Surrogate-model predictions

{"compound": "kagome CoSn(10-10) with a fcc Pd(110) overlayer", "method": "estimated r2SCAN+rVV10", "ideal work of separation [J m-2]": 3.82}